crystal, space group, case, theory, remark, result
Sm2Sc4Ga9Sn2Rh3, Pm, -, ML-r²SCAN, 4f levels left out, estimated band-gap energy 0.0 eV
Sc2Ta12GeW, P-6m2, -, ML-r²SCAN, -, rigidity modulus 58 GPa
melt-quenched amorphous Si0.5La0.5O1.273N0.318, -, -, ML-r²SCAN, a learned potential made the glass, formation energy per atom (ΔEf) -3.0 eV per atom
melt-quenched amorphous (Al2O3)0.539(GeO2)0.261(Nb2O5)0.113(Bi2O3)0.087, -, -, ML-r2SCAN+rVV10, a learned potential made the glass, formation energy per atom (E_form) -2.7 eV per atom
"SiC(100) (F-43m)/SrMg2As2(10-11) (P-3m1), coincidence cell 2", -, -, ML-r2SCAN+rVV10, this method failed a lab check, interfacial work of separation 2.0 J m⁻²
(100) Lu2Ni2O7 surface, Fd-3m, -, ML-r²SCAN, -, ionization energy 5.5 eV
(10-1) NdBO3 surface, P21/m, from the bulk band edges, ML-r²SCAN, 4f levels left out, ionization energy 6.2 eV
Rb6Bi2O, I41, -, ML-r²SCAN, -, me* 0.24 mₑ
RbUO3F, P21/m, temperature: 300 K, ML-r²SCAN, -, isotopically pure lattice thermal conductivity 1.4 W m⁻¹ K⁻¹
La3AsS5Cl2, Cc, -, ML-r2SCAN+rVV10, -, enthalpy of formation -2.1 eV per atom
P-3m1 La2O2S(0001) on Ibam Ba2ZnAs2(010), -, -, ML-r2SCAN+rVV10, this method failed a lab check, interfacial work of separation 0.6 J m⁻²
monolayer SnO supported on In(001), -, -, ML-r2SCAN+rVV10, -, unrelaxed work of separation W_sep 0.3 J m⁻²